Task: estimate the ML-HSE06 result for MnZrSbO₆ (P4₂nm, tetragonal).
Answer: birefringence 0.145

Q: What does ML-r2SCAN, of the electrons alone, at long wavelengths give for Ac₂CuSbS₅ (Pnma, orthorhombic)?
A: The birefringence is 0.169.

Q: What does ML-r²SCAN give for Pb₄MgSe₅ (R3̄m, rhombohedral)?
A: The birefringence is 0.121.

Q: What does ML-HSE06 give for K₆Co₂O₅ (P4₂/mnm, tetragonal)?
A: The birefringence is 0.019.

Task: estimate the ML-r²SCAN result for Cs3KNb4V6Co2O32 (Pm).
Answer: birefringence 0.262

Q: What does ML-HSE06, of the electrons alone, at long wavelengths give for Ag3Li3Lu4O9 (R3m)?
A: The birefringence is 0.043.

Task: estimate the ML-r2SCAN and r2SCAN+rVV10 result for NaHf7IF28 (I-4m2).
Answer: birefringence 0.020

Q: What does ML-r²SCAN give for BaHfSi₃O₉ (P6̄c2, hexagonal)?
A: The birefringence is 0.014.

Q: What does ML-HSE06, on the structure from r2SCAN+U, of the electrons alone, at long wavelengths give for NbBi2O6 (P21)?
A: The birefringence is 0.185.

Q: What does ML-r2SCANh, of the electrons alone, at long wavelengths give for Li4Sb3NbO12 (I4cm)?
A: The birefringence is 0.033.

Task: estimate the ML-HSE06 result for Cs₂Cr₂O₇ (C2/c, monoclinic).
Answer: birefringence 0.076

Q: What does ML-r²SCAN give for SrInPO (P63mc)?
A: The birefringence is 0.512.

Task: estimate the ML-HSE06 result for VOF3 (Cmcm).
Answer: birefringence 0.185

Task: estimate the ML-r2SCAN+U and HSE06 result for Rb2CdTiF6 (Immm).
Answer: birefringence 0.007

Q: What does ML-r²SCAN give for RbBiF₄ (Immm, orthorhombic)?
A: The birefringence is 0.076.

Task: estimate the ML-r²SCAN result for RbLuF₄ (R3, rhombohedral).
Answer: birefringence 0.013